formula	functional	result
I-42d CuBS2(101) on Pnnm FeAs2(010)	ML-r²SCAN+rVV10 with HSE06 band edges	ΔEv (CuBS2 relative to FeAs2) -0.03 eV
orthorhombic AlInN2 (100) [wurtzite (11-20)]/trigonal GeO2 (10-10) heterojunction, coincidence cell 3	ML-r²SCAN+rVV10 with HSE06 band edges	ΔEv (AlInN2 relative to GeO2) 2.27 eV
tetragonal PbTiO3 (100)/hexagonal YSF (10-10) heterojunction, coincidence cell 2	ML-r²SCAN+rVV10 with HSE06 band edges	ΔEv (PbTiO3 relative to YSF) 0.42 eV
triclinic CaGe2O5 (100)/hexagonal WSe2 (0001) heterojunction	ML-r²SCAN+rVV10 with HSE06 band edges	ΔEv (CaGe2O5 relative to WSe2) -3.28 eV
SiO2 (100) [P41212]/cubic Y2O3 (110) heterojunction	ML-r²SCAN+rVV10 with HSE06 band edges	ΔEv (SiO2 relative to Y2O3) -0.86 eV
rhombohedral Ba3P2O8 (0001)/cubic TiNiSn (110) heterojunction	ML-r²SCAN+rVV10 with HSE06 band edges	ΔEv (Ba3P2O8 relative to TiNiSn) -3.49 eV
tetragonal BaSrTi2O6 (100) [perovskite (110)]/cubic Y2Ti2O7 (110) heterojunction	ML-r²SCAN+rVV10 with HSE06 band edges	ΔEv (BaSrTi2O6 relative to Y2Ti2O7) 0.42 eV
cubic Cu3NbSe4 (110)/rhombohedral LaAlO3 (11-20) heterojunction	ML-r²SCAN+rVV10 with HSE06 band edges	ΔEv (Cu3NbSe4 relative to LaAlO3) 2.30 eV
cubic Cs2SnCl6 (110)/rhombohedral BaTiO3 (11-20) heterojunction, coincidence cell 2	ML-r²SCAN+rVV10 with HSE06 band edges	ΔEv (Cs2SnCl6 relative to BaTiO3) -1.61 eV
cubic BaS (100)/orthorhombic LaGaO3 (110) heterojunction	ML-r²SCAN+rVV10 with HSE06 band edges	ΔEv (BaS relative to LaGaO3) 1.99 eV
Pa-3 PtP2(100) on P-4m2 AlInAs2(001) [zincblende (100)]	ML-r²SCAN+rVV10 with HSE06 band edges	ΔEv (PtP2 relative to AlInAs2) 0.06 eV
P63/mmc WS2(0001) on Pn-3m SiC2N4(100)	ML-r²SCAN+rVV10 with HSE06 band edges	ΔEv (WS2 relative to SiC2N4) 2.03 eV
rhombohedral NiBr2 (0001)/orthorhombic CuSbS2 (001) heterojunction	ML-r²SCAN+rVV10 with HSE06 band edges	ΔEv (NiBr2 relative to CuSbS2) -1.43 eV
orthorhombic Ca2SiO4 (100)/hexagonal ZnO (10-10) heterojunction	ML-r²SCAN+rVV10 with HSE06 band edges	ΔEv (Ca2SiO4 relative to ZnO) -0.67 eV
tetragonal PbTiO3 (100)/hexagonal WSe2 (0001) heterojunction, coincidence cell 2	ML-r²SCAN+rVV10 with HSE06 band edges	ΔEv (PbTiO3 relative to WSe2) -0.76 eV
tetragonal SrHCl (001)/orthorhombic SrN6 (011) heterojunction, coincidence cell 2	ML-r²SCAN+rVV10 with HSE06 band edges	ΔEv (SrHCl relative to SrN6) 0.39 eV